ML-r2SCAN gives monoclinic MnPd3Au (C2/c) an electronic DOS g(E_F) of 0.383 per eV per atom.